Crystal	Space group	System	Theory	Remark	Ionization energy [eV]
K4N3NbO12	R-3m, rhombohedral	(0001) facet	ML-r2SCAN	-	5.13
Al2SnO5	P-3m1, trigonal	(01-11) facet	ML-r²SCAN+rVV10	-	7.20
Cs2Ag2US4	Pbam	(121) surface	ML-r2SCAN	-	3.66
NaTaO3	R-3	(2-1-13) surface	ML-r2SCAN	-	6.87
AgScZrTe2S2	P4_122, tetragonal	(110) facet	ML-r2SCAN	-	5.38
Zn2TiO4	Fd-3m, cubic	(100) facet	ML-r2SCAN	-	7.11
C10H8N6Se2Zn	Cmce	(101) surface	ML-r²SCAN+rVV10	-	5.88
Cu4WO5	C2, monoclinic	(130) facet	ML-r2SCAN	-	5.17
SrReS3	C2/m, monoclinic	(100) facet	ML-r2SCAN	-	4.47
MgZn3Te4	Pmn2_1, orthorhombic	(010) facet	ML-r²SCAN+rVV10	-	5.60
KBaHgAs	F-43m	(100) surface	ML-r2SCAN	-	2.97
Mo2Te3S	P3m1, trigonal	(11-20) facet	ML-r²SCAN+rVV10	-	4.87
ScAl7Te12	C2/m, monoclinic	(110) facet	ML-r²SCAN+D4	-	5.54
Ag2GeTeS2	Imm2, orthorhombic	(132) facet	ML-r²SCAN+rVV10	-	5.56
Li2GdGeN3	C2/m	(101) surface	ML-r²SCAN+rVV10	-	3.75
SmZn3P3	P6_3/mmc, hexagonal	(0001) facet	ML-r2SCAN	4f levels left out	4.74